Surrogate-model predictions

At the ML-HSE06 level, substitutional gallium on the carbon sublattice beside arsenic replacing a carbon atom in diamond shows a binding energy, neutral complex from neutral partners of 3.94 eV.

At the surrogate r2SCAN level, migration of interstitial Nb in Ga2O3 in C2/m (β-phase, charge +3) shows a migration barrier of 1.23 eV.